Machine-learned estimates follow: all values approximate what the named method would give, and none is a calculation or measurement. Some random noise has been added.

The estimated r2SCAN data give the best-site segregation energy (interface minus semiconductor interior) for the Ru2Si (Co2Si type)/Ge(111) interface with As at a site normally held by Ge (remark: an idealized interface) as -1.0 eV.
When the Zr-on-Si substitution paired with Ni on the Si sublattice at nearest-neighbour distance in silicon is treated with estimated HSE06, the pair binding energy (neutral charge states, negative if unbound) is 1.74 eV.
Estimated interfacial work of separation for K(110) in contact with MgO(110) (rock salt structure) across an interface containing an amount of Cl equivalent to 2.17 ML (remark: this method failed a lab check: a work of adhesion's change between two substrates) (estimated r2SCAN+rVV10): about 0.5 J/m².
For a pair of adjacent defects in Si (Fd-3m) comprising one Hf atom in an interstitial position and As on the Si sublattice, we find the estimated HSE06 binding energy (separated minus paired, all defects neutral) to be 0.4 eV.
The estimated HSE06 value of the pairing energy (isolated neutral defects minus neutral pair, positive if bound) for Zn on the Ge sublattice adjacent to Cu substituting for Si in SiGe, ordered as zinc blende (the real alloy is random) is 1.0 eV.
